formula, symmetry, functional, electronic permittivity
K2PdCl4F2, I4/mmm, ML-HSE06, 3.19